Machine-learning estimates, not calculations

According to ML-estimated r²SCAN+rVV10, a film of Pd3B(110) on In(001) has a W_sep of 2.7 J m-2.